Estimates for ideal, clean interfaces

## hexagonal TaS2(0001) on a cubic CaF2(111) substrate
surrogate r²SCAN+rVV10 results
remark: this method failed a lab check: work of separation
work of interfacial separation: 0.24 J/m²

## tetragonal LaOF(101) on an orthorhombic SrSi6N8(010) substrate
surrogate r²SCAN+rVV10 results
work of interfacial separation: 1.86 J/m²